Estimates, from a fitted model

For each compound: ML-estimated formation energy [eV atom⁻¹]; ML-estimated thermal conductivity [W/(cm K)]
BaCe0.93Sc0.07O2.975, -3.54 0.0296
InGe5F13, -2.27 0.0103
GaClO, -1.89 0.064
Ba2O, -1.90 0.054
CeCl6I2Na, -1.56 0.0064
Co2PbCO4F3, -1.79 0.0162
SbF5, -2.26 0.0257
SrGeF6, -3.33 0.0254
Mo2O(PO4)2, -2.24 0.083
Na0.09Ti0.91O2, -3.21 0.0364
CsSmFeBr7, -1.59 0.0068
BiSe2 (Fm-3m, No. 225), -0.26 0.0097
LiN, -0.33 0.265
Y4Fe23Co6, -0.08 0.161
RbAu0.95Cu0.05Br4 (P21/c, No. 14), -0.85 0.00440
Al3Cr, -0.16 0.163
K3AlH6, -0.32 0.0248
Y3Ge8, -0.57 0.159
La2O, -2.05 0.151
Gd8Fe11, -0.10 0.071
V4C3, -0.61 0.265
H3Yb, -0.51 0.052
NiPO5H3, -1.65 0.0346
NaAs, -0.40 0.0138